K₃VO₃Se [P2₁/m], Se vacancy (Vac_Se) / ML-DD-RSH-CAM (remark: further charges may be stable) / donor level (+/0) above E_v 3.5 eV